At the ML-DFT-r2SCAN level, TaNiZnGe (space group I-4m2) shows a C44 of 77.9 GPa.
At the ML-DFT-r2SCAN level, Ca3Y3Ni3Sn37Ir4 (space group Pmmm) shows an αs (opaque sample) of 33.2 %.